To the reader: each result here is what a machine-learned model estimates the named functional would give, not a calculation or measurement. Some random noise has been added.

The table lists the ML-predicted HSE06 stepwise interstitial binding energy for a vacancy whose nearest neighbours include one In in germanium with a single Ta interstitial attached (remark: all defects neutral) as 2.50 eV.
When Ti at an interstitial site as a nearest neighbour of Mg on a host lattice site in Si (Fd-3m) is treated with ML-predicted HSE06, the binding energy (energy released when two neutral defects form a neutral pair) is 2.5 eV.
The ML-predicted HSE06 functional places the pairwise binding energy for substitutional La on the Si site next to O at an interstitial site in Si (Fd-3m) (remark: all defects neutral) at 1.29 eV.
In ML-predicted HSE06, the binding energy (drop in energy from two distant neutral defects to one neutral pair) associated with the 1NN complex of substitutional Br on the Si site with substitutional Mn on the Ge site in SiGe is 2.2 eV.
The value we adopt for the ML-predicted HSE06 binding energy (neutral pair relative to its separate neutral parts, positive if bound) of the nearest-neighbour pair of C at a site normally held by Si and one Ni atom in place of a host Si atom in SiGe, ordered as zinc blende (the real alloy is random) is 0.1 eV.
The cumulative binding energy obtained with ML-predicted HSE06 for a vacancy decorated with one N and two Sn on adjacent substitutional sites in germanium (remark: all defects neutral) is 2.8 eV.
The predicted neutral complex binding energy for the Re_Ge substitutional defect and substitutional Re on the Ge site in adjacent positions in the SiGe, ordered as zinc blende (the real alloy is random) lattice, using ML-predicted HSE06, is 0.25 eV.
The ML-predicted HSE06 data give the neutral-state binding energy for substitutional Ti on the Si site and an extra Zr atom between lattice sites on neighbouring sites in Si as 2.0 eV.
The sequential binding energy (energy with which the preformed neutral cluster holds one further neutral interstitial) that ML-predicted HSE06 assigns to one Co atom in an interstitial position added to a complex of one vacancy and four In on adjoining lattice sites in germanium is about 1.6 eV.
For reference, the ML-predicted HSE06 incremental interstitial binding energy for the dopant-decorated vacancy Sb4V in Si after capturing an extra Pt atom between lattice sites (remark: all defects neutral) is 1.4 eV.
For one Pt atom in an interstitial position as a nearest neighbour of a single Au interstitial in Si, the binding energy (neutral pair relative to its separate neutral parts, positive if bound) at the ML-predicted HSE06 level of theory is 1.5 eV.
For a monovacancy with one Ga substituted in its first shell in Si (Fd-3m) with the Au interstitial attached, the sequential binding energy (energy with which the preformed neutral cluster holds one further neutral interstitial) expected from ML-predicted HSE06 is 5.2 eV.
ML-predicted HSE06 predicts the defect-defect binding energy for SiGe, ordered as zinc blende (the real alloy is random) with substitutional Zn on the Ge site sitting right next to substitutional C on the Ge site (remark: all defects neutral) to be about 0.3 eV.
Within the ML-predicted HSE06 approximation, the pair dissociation energy (energy needed to split the neutral pair into isolated neutral defects) for the 1NN complex of the B_i defect with Cl on the Ge sublattice in Ge takes the value about 3.3 eV.
